Estimates, from a fitted model

ML-estimated point of fusion [K]:
BaZn4 is 937
zirconium zinc chloride Zr3ZnCl14 is 621
BOF is 448
Na2C3N4 is 633
intermetallic TiAg2 is 1330
La3Ga is 1221
intermetallic ScTl is 1530
MnPdBi (F-43m) is 1070